Formula & Space group & Method & Remark & Result \\
\hline
non-crystalline Mn–B–P (10 at.% Mn, 19 at.% B and 71 at.% P) & - & ML-DFT (r2SCAN) & a learned potential made the glass & density 3.71 g/cm³ \\
InxAl1−xP (x = 0.5625)–GaAs heterointerface, strained to AlP0.9375Sb0.0625 (001) & - & ML-HSE06+SOC & this method failed a lab check & electron barrier from the first layer into the second 0.14 eV \\
NaPd2Cu & I4/mmm, tetragonal & ML-DFT (r2SCAN) & - & predicted band gap 0.00 eV \\
RbNaPbBr6 & P1, triclinic & ML-r²SCAN+rVV10 & - & formation energy -1.14 eV per atom \\